Estimates from a network trained on simulations for possibly hypothetical materials (not simulated directly).

ML-r2SCAN+rVV10 run on HfTe3 homobilayer (remark: this method failed a lab check) finished: work of adhesion (W_ad) = 0.381 J m-2